Rough figures, taken from calculations and perturbed at random

Within approximate HSE06, C incorporated on the N sublattice next to a N-site vacancy in sinoite (disilicon dinitride oxide) (remark: C_N–v_N(+1) can rearrange into a lower defect; C_N–v_N can rearrange into a lower defect) is found to have a (2+/+) level's depth below the conduction band minimum of 5.54 eV.

Within approximate HSE06, Ti on Mg's site next to interstitial H in MgO (space group Fm-3m) is found to have a (+/0) level's depth below the conduction band minimum of 2.76 eV.